These calculated values have been blurred a little, so none is exact

Task: estimate the approximate HSE06 result for the (V_{Zn}–Sn_{In}) defect complex in IGZO in P2/m, monoclinic (ordered arrangement of the alloy atoms) (remark: Sn_In–v_Zn can rearrange into a lower defect).
Answer: pairing energy for (Sn_{In}-V_{Zn})′ formed from Sn_{In}^{•} + V_{Zn}′′ (positive = bound) 0.65 eV

Task: estimate the approximate HSE06 result for the (Ga_{i}–Fe_{Ga}) defect complex in gallium(III) nitride (remark: Fe_Ga–Ga_i(+2) has rearranged away from the named sites).
Answer: pairing energy for (Fe_{Ga}-Ga_{i})^{••} formed from Fe_{Ga}^{×} + Ga_{i}^{••} (positive = bound) 3.51 eV

Q: What does approximate HSE06 give for the (H_{i}–Mg_{Hf}) defect complex in o-hafnium dioxide in Pca2_1, orthorhombic (remark: the host may rearrange around Mg_Hf–H_i(+1); the host may rearrange around Mg_Hf(0))?
A: The pairing energy for (Mg_{Hf}-H_{i})^{•} formed from Mg_{Hf}^{×} + H_{i}^{•} (positive = bound) is 0.88 eV.

Q: What does approximate HSE06 give for C on Si's site next to Ge on Si's site in α-quartz SiO2 in P3221?
A: The pairing energy for (C_{Si}-Ge_{Si})^{•} formed from C_{Si}^{•} + Ge_{Si}^{×} (positive = bound) is 0.07 eV.

Task: estimate the approximate HSE06 result for the (Y_{Al}–Y_{Al}) defect complex in α-aluminium oxide.
Answer: pairing energy for neutral defects (positive = bound) -0.14 eV

Q: What does approximate HSE06 give for the (Ti_{Hf}–N_{O}) defect complex in HZO in Pc, monoclinic (ordered arrangement of the alloy atoms)?
A: The pairing energy for (N_{O}-Ti_{Hf})′′′ formed from N_{O}′ + Ti_{Hf}′′ (positive = bound) is -0.78 eV.